Approximate values from a learned model for known or invented materials.

Compound & Symmetry & Case & Method & Remark & Ionization potential [eV] \\
\hline
CaFeO(AsO$_4$) & P$\bar{1}$ & (110) slab & ML-r2SCAN+U & - & 6.7 \\
barium cyanamide (BaCN$_2$) & Cmc2$_1$ & (100) slab & ML-r2SCAN & - & 4.0 \\
Si$_{11}$Zr$_7$N$_{24}$ & Amm2 & (100) slab & ML-r2SCAN & - & 5.6 \\
CsLiSe & P4/nmm & (001) surface & ML-r2SCAN & - & 2.3 \\
Zn$_5$SeS$_4$ & R3m & (11$\bar{2}$0) slab & ML-r2SCAN+rVV10 & - & 6.1 \\
BTaO4 & Pbcn & (001) surface & ML-r2SCAN & - & 8.3 \\
Na$_2$ZrI$_6$ & R$\bar{3}$ & (11$\bar{2}$0) slab & ML-r2SCAN+rVV10 & - & 6.5 \\
(201)-oriented C3H8AgN5O2 surface & #4 & - & ML-r2SCAN+rVV10 & - & 5.6 \\
Li3MgP2 & C2/m & (20-1) surface & ML-r2SCAN & - & 3.1 \\
Ba$_2$Ag$_2$S$_3$ & C2/m & (111) slab & ML-r2SCAN & - & 4.1 \\
Sc3TaO7 & Cmcm & (101) surface & ML-r2SCAN & - & 6.8 \\
ferric phosphate (FePO$_4$) & Pnma & (010) slab & ML-r2SCAN+U+rVV10 & - & 8.3 \\
Rb$_2$ZrSe$_3$ & Pnma & (111) slab & ML-r2SCAN+rVV10 & - & 4.0 \\
InGa$_2$P$_3$ & Imm2 & (100) slab & ML-r2SCAN & - & 5.6 \\
Ba$_5$Ta$_4$Nb$_4$Sn$_5$S$_{30}$ & C2/m & (11$\bar{2}$) slab & ML-r2SCAN & - & 5.3 \\
BaAgCuSiSe$_4$ & I$\bar{4}$ & (103) slab & ML-r2SCAN & - & 4.6 \\
ZnNiO2 & C2/m & (31-2) surface & ML-r2SCAN & - & 4.8 \\
Be4PoTe3 & P-43m & (110) surface & ML-r2SCAN+rVV10 & - & 5.3 \\
AuCuInSiS$_4$ & P$\bar{1}$ & (101) slab & ML-r2SCAN & - & 5.6 \\
Sr$_5$Te$_6$ & C2/m & (010) slab & ML-r2SCAN+rVV10 & - & 4.4 \\
SmGd$_3$In$_4$Te$_{12}$ & R$\bar{3}$ & (01$\bar{1}$8) slab & ML-r2SCAN & 4f levels left out & 5.4 \\
(10-14)-oriented Rb2NaSc7Al8F48 surface & #166 & - & ML-r2SCAN & - & 9.1 \\
NaVSiO5 & C2/c, #15 & (100) surface plane & ML-r2SCAN & - & 6.9 \\
DyVO4 & I41/amd & (100) surface & ML-r2SCAN+U & 4f levels left out & 7.7 \\
InB$_3$O$_6$ & R3 & (0001) slab & ML-r2SCAN & - & 6.7 \\
Zr$_2$Ta$_2$O$_9$ & C2/m & (001) slab & ML-r2SCAN & - & 7.5 \\
Y$_2$GeS$_4$ & Pnma & (100) slab & ML-r2SCAN & - & 5.7 \\
CaTi$_2$Nb$_6$O$_{20}$ & Pbam & (201) slab & ML-r2SCAN & - & 6.9 \\
SrPrAlO$_4$ & I4mm & (105) slab & ML-r2SCAN & 4f levels left out & 5.1 \\
Cr$_2$Ga$_2$B$_2$S$_7$ & I4$_1$22 & (110) slab & ML-r2SCAN & - & 5.3 \\
Cs$_2$Te$_2$O$_7$ & C2/c & (100) slab & ML-r2SCAN & - & 5.7 \\
MgMnTlCuSe$_3$ & P1 & (1$\bar{1}$0) slab & ML-r2SCAN & - & 4.8 \\